Estimated by a model fitted to DFT

* SiC in P63mc, As migration by the vacancy mechanism, 4H, on C's site, paired with a vacancy of C, charge -2: ML-HSE06 migration barrier 3.76 eV